Calculated results with some random noise added

ordered Hf0.5Zr0.5O2 (space group Pc), tantalum replacing hafnium complexed with yttrium replacing hafnium, atomically ordered alloy by approximate HSE => E(+/0) - E_VBM -0.65 eV
wurtzite GaN (space group P63mc), Mn on Ga's site next to a vacancy of Ga by approximate HSE => E(2+/+) - E_VBM 1.06 eV
polar orthorhombic hafnium oxide, interstitial arsenic diffusion, q=+5 by approximate HSE => migration barrier height along [0 0 1] 2.72 eV
calcium fluoride (space group Fm-3m), calcium vacancy defect complexed with hydrogen in an interstitial position by approximate HSE (remark: v_Ca–H_i(-3) may not be converged) => pair binding energy for Vac_Ca (q = -2) + H_i (q = -1) -> (Vac_Ca–H_i) (q = -3) (positive if bound) -0.63 eV
β-silicon nitride, carbon replacing nitrogen complexed with oxygen in an interstitial position by approximate HSE (remark: the host may rearrange around C_N–O_i(-3)) => E(-/3-) - E_VBM 3.66 eV
β-Ga2O3 (space group C2/m), Fe on Ga's site next to interstitial H by approximate HSE => pair binding energy for neutral defects (positive if bound) 1.04 eV
zinc oxide, silver replacing zinc complexed with lithium replacing zinc by approximate HSE (remark: Li_Zn probably holds its hole too weakly here) => pair binding energy for EF at midgap (positive if bound) -0.28 eV
θ-alumina, interstitial indium diffusion, q=+3 by approximate HSE (remark: The r2SCAN search in the smaller supercell gave a path whose top lies 0.5 eV above this path's highest saddle in that same cell; In r2SCAN a form with the displaced host atom further from the guest, or the host further rearranged, lies up to 0.5 eV below the lowest compact form; The r2SCAN search in 100 sites also met a path whose top is at only about 0.8 eV) => migration barrier height along [0 1 0] 1.22 eV
silicon, migration of the S_Si–Vac_Si pair, q=0 by approximate r²SCAN (remark: By r2SCAN's final energies the form with 2 unpaired electrons is 0.03 eV lower, but its own barrier failed a test; By HSE06's final energies the form with 2 unpaired electrons is 0.12 eV lower, but its own barrier failed a test) => ΔEm for 3D migration 2.1 eV
α-quartz silica (space group P3221), hafnium replacing silicon complexed with magnesium replacing silicon by approximate HSE (remark: the host may rearrange around Hf_Si–Mg_Si(0); the host may rearrange around Mg_Si(0)) => pair binding energy for neutral defects (positive if bound) 1.87 eV
gallium arsenide, nitrogen replacing arsenic complexed with zinc replacing gallium by approximate HSE => pair binding energy for neutral defects (positive if bound) 0.73 eV
monoclinic zirconia, hafnium replacing zirconium complexed with silicon replacing zirconium by approximate HSE (remark: some electrons of Hf_Zr–Si_Zr(-2) may be the host's own) => E(-/2-) - E_VBM 4.61 eV
germanium, substitutional indium impurity complexed with a substitutional sulfur impurity by approximate HSE (remark: a level of In_Ge–S_Ge(-1) may be missing) => pair binding energy for In_Ge (q = -1) + S_Ge (q = 0) -> (In_Ge–S_Ge) (q = -1) (positive if bound) 0.37 eV
h-BN (space group P63/mmc), Be on B's site next to O on N's site by approximate HSE => pair binding energy for EF at the VBM (positive if bound) 1.91 eV
bixbyite indium oxide, interstitial zirconium diffusion, q=+4 by approximate HSE (remark: In r2SCAN a form with the displaced host atom further from the guest, or the host further rearranged, lies up to 0.8 eV below the lowest compact form; The lowest form's or the saddle's largest moves, in the smaller cell and then in HSE06, add up to over 0.8 Å, so HSE06's value is less sure) => ΔEm for 3D migration 1.65 eV
4H-SiC (space group P63mc), Be on Si's site next to Cl on C's site by approximate HSE => E(+/0) - E_VBM 2.65 eV
zinc-blende Si0.5Ge0.5, phosphorus replacing germanium complexed with phosphorus replacing silicon, atomically ordered alloy by approximate HSE (remark: P_Ge–P_Si can rearrange into a lower defect) => donor ionization energy (+/0) 0.29 eV
ordered zinc-blende In0.5Ga0.5As, interstitial chlorine diffusion, q=+1 by approximate HSE => migration energy barrier Em parallel to the (0 0 1) plane 1.62 eV
InGaZnO4 (space group P2/m), Sn on In's site next to interstitial F, an ordered alloy by approximate HSE (remark: Sn_In–F_i(0) is lower with its parts further apart; Sn_In–F_i can rearrange into a lower defect; F_i can rearrange into a lower defect) => pair binding energy for Sn_In (q = +1) + F_i (q = -1) -> (Sn_In–F_i) (q = 0) (positive if bound) 0.55 eV
hexagonal lanthanum oxide (space group P-3m1), nitrogen replacing oxygen complexed with zirconium replacing lanthanum by approximate HSE => pair binding energy for N_O (q = -1) + Zr_La (q = +1) -> (N_O–Zr_La) (q = 0) (positive if bound) -0.04 eV
cadmium telluride, sodium replacing cadmium complexed with phosphorus replacing tellurium by approximate HSE (remark: the host may rearrange around Na_Cd–P_Te(0); a lower state of Na_Cd–P_Te(0) may be missing) => pair binding energy for neutral defects (positive if bound) 1.9 eV
rutile titanium dioxide, interstitial zinc diffusion, q=+2 by approximate HSE => migration barrier height along [0 0 1] 0.13 eV
indium phosphide, silicon replacing indium complexed with zinc replacing indium by approximate HSE => pair binding energy for Si_In (q = +1) + Zn_In (q = -1) -> (Si_In–Zn_In) (q = 0) (positive if bound) 0.2 eV
aluminum arsenide, aluminum vacancy defect complexed with hydrogen in an interstitial position by approximate HSE (remark: v_Al–H_i can rearrange into a lower defect) => acceptor ionization energy (0/-) 0.73 eV